* ZrNiGe [F-43m], temperature: 300: ML-r2SCAN+rVV10 isotropic average of the lattice thermal conductivity tensor at 300 K without isotopic disorder (phonon Boltzmann equation, r2SCAN meta-GGA) 23.8 W/mK
* Cs2CeW3O12 [R-3m], 300 K: ML-DFT (r2SCAN) κL (isotopically pure) 2.22 W/mK
* Na2Ga2Te3S [C2], at 300 K: ML-r2SCAN+rVV10 κL (isotopically pure) 0.81 W/mK
* Th(SeO3)2 [P2_1/c], temperature: 300: ML-DFT (r2SCAN) isotropic average of the lattice thermal conductivity tensor at 300 K without isotopic disorder (phonon Boltzmann equation, r2SCAN meta-GGA) 1.34 W/mK
* RbCu3Sc2Te5 [Cmcm], 300 K: ML-DFT (r2SCAN) κL (isotopically pure) 0.91 W/mK
* Ca5Zr5Al4Bi6S18O12 [R-3m], 300 K: ML-DFT (r2SCAN) κL (isotopically pure) 2.22 W/mK
* Zn3InAlO6 [R3m]: ML-DFT (r2SCAN) isotropic average of the lattice thermal conductivity tensor at 300 K without isotopic disorder (phonon Boltzmann equation, r2SCAN meta-GGA) 25.9 W/mK
* Na6FeO4 [Cmc2_1], 300 K: ML-r2SCAN+U κL (isotopically pure) 2.01 W/mK